Values estimated by a neural network for materials that may not exist.

## (010)-oriented Cu2InTe3 surface (Imm2)
ML-r2SCAN+rVV10 results
E_vac − EF: 5.19 eV